the cubic Br$_8$Na$_6$Tl(331) surface (Fm$\bar{3}$m) was studied in ML-r2SCAN+rVV10, where its surface energy equals 0.27 J/m2. The (100) surface of ZnGaAlGeP4 (P21) was studied in ML-r²SCAN, where its surface energy equals 0.89 J/m2. The (221) surface of Sc2Ni2In (P4/mbm) was studied in ML-r²SCAN, where its surface energy equals 1.50 J/m2. The (010) surface of In2GaP3 (Imm2) was studied in ML-r²SCAN, where its surface energy equals 0.75 J/m2.